Properties predicted by machine learning for possibly hypothetical materials (not simulated directly).

BiSc$_{15}$In$_{32}$O$_{72}$ (#143) by ML-r2SCAN+rVV10 -> predicted energy gap 1.97 eV
AlGa2As3 (Cc), (010) surface by ML-r2SCAN+rVV10 -> ionization potential 5.36 eV
RbMoO$_{2}$(AsO$_{4}$) (#70) by ML-DFT (r2SCAN) -> effective mass of holes 8.0 m0
CZr$_{4}$B$_{4}$ (#87), (310) surface plane by ML-DFT (r2SCAN) -> surface energy σ 2.24 J/m2
β-Al1.5Ga0.5O3/β-In0.25Ga1.75O3 on β-Ga2O3(010) by an ML model of a dielectric-dependent hybrid+SOC (remark: this method failed a lab check) -> CBO (second layer relative to the first layer) -1.69 eV
melt-quenched amorphous SiO2–ZrO2–La2O3 (87.8 mol% SiO2, 10.2 mol% ZrO2, 2 mol% La2O3) by ML-r2SCAN with HSE06's shift (remark: a learned potential made the glass; this method failed a lab check) -> predicted E$_{g}$ (Tauc) 6.17 eV
crystalline Rh3Nb on amorphous HfSiO4 by ML-DFT (r2SCAN) (remark: a learned potential made the glass) -> unrelaxed work of adhesion 1.72 J/m2
amorphous Ti$_{0.69}$La$_{0.19}$W$_{0.12}$O$_{2.02}$ by ML-r2SCAN+rVV10 (remark: a learned potential made the glass) -> energy of formation -3.27 eV atom⁻¹